At the ML-DFT (r2SCAN) level, BiOs2O6 [C2/c] shows a K0 of 156 GPa.